However they are worded, all statements below give machine-learned estimates of the named method's results, not calculations or measurements. Some random noise has been added.

Based on surrogate r2SCAN, the interfacial segregation energy (energy at the preferred interface site, taking the semiconductor interior as zero) for In on the Ge sublattice where Zr5Si3 meets Ge(110) (remark: an idealized interface) is estimated at about -1.3 eV.
For an interstitial Au atom where Mo3Si meets Si(110) (remark: an idealized interface), the interfacial segregation energy (energy at the preferred interface site, taking the semiconductor interior as zero) at the surrogate r2SCAN level of theory is about -2.6 eV.
Estimated segregation energy (minimum dopant energy over interface sites minus its energy within the semiconductor) for Hf2Ni (relaxed from COD 1524523) on Si(001) with the Cr_i defect at the interface (remark: an idealized interface) (surrogate r2SCAN): -2.9 eV.
The table lists the surrogate r2SCAN segregation energy (negative when the best interface site is more stable than a site inside the semiconductor) for the Cu_i defect at the interface of PdCu on Ge(001) (remark: an idealized interface) as -1.9 eV.
Modelling the LaGa2/Si(001) interface with one Ti atom in an interstitial position (remark: an idealized interface) with surrogate r2SCAN, one finds that the dopant segregation energy (positive if the dopant prefers the semiconductor interior to every interface site) is about -1.28 eV.
If surrogate r2SCAN is used for one Sn atom in place of a host Si atom at the Ti3Pt5 (relaxed from COD 1522192)/Si(111) interface (remark: an idealized interface), the resulting minimum segregation energy (interface minus semiconductor interior, at the most favourable site) is about -0.3 eV.
Our surrogate r2SCAN estimate of the interface segregation energy (lowest-energy interface site minus semiconductor bulk site) for W5Si3 on Si(111) with interstitial Hf at the interface (remark: an idealized interface) is -3.3 eV.
The surrogate r2SCAN value of the interface segregation energy (lowest-energy interface site minus semiconductor bulk site) for a single Zn interstitial in the interfacial region of CoSi (FeSi type)/Ge(111) (remark: an idealized interface) is about -1.4 eV.
For a system consisting of Te on the Ge sublattice at the plane of contact between YC2 and Ge(111) (remark: an idealized interface), the surrogate r2SCAN interfacial dopant segregation energy is about -2.9 eV.
We report the surrogate r2SCAN segregation energy (minimum dopant energy over interface sites minus its energy within the semiconductor) for an interstitial Au atom located at the Si(001)/Ti3Cu4 boundary (remark: an idealized interface) as about -2.6 eV.
Entry for interstitial Mo at the junction of YPt2 (relaxed from COD 2310882) and Si(001) (remark: an idealized interface): surrogate r2SCAN dopant segregation energy (best interface site relative to the semiconductor interior, negative if the interface is preferred) = -2.08 eV.
Within the surrogate r2SCAN approximation, the dopant segregation energy (positive if the dopant prefers the semiconductor interior to every interface site) for the Cl_i defect at the interface that Si3Ge(001) forms with amorphous Ga2O3 (remark: an idealized interface; a learned potential made the glass) takes the value -2.8 eV.
At the surrogate r2SCAN level, the segregation energy for the VN/Si(110) heterointerface hosting As at a site normally held by Si (remark: an idealized interface) is about -0.5 eV.
Result for As substituting for Si sitting between the WGe2 (MoSi2 type) film and the Si(110) surface (remark: an idealized interface), surrogate r2SCAN level, interfacial segregation energy: -0.8 eV.
For Se substituting for Si at the interface between amorphous Sc0.9Hf0.1O1.55 and Si(001) (remark: an idealized interface; a learned potential made the glass), we find the surrogate r2SCAN segregation energy per dopant atom to be -0.9 eV.
